Q: What does ML-hybrid DFT (HSE06) give for non-crystalline GeTeSeS (atomic ratio Ge:Te:Se:S = 12:22:16:50) (remark: a learned potential made the glass)?
A: The estimated band gap E_g excluding band-tail states is 2.05 eV.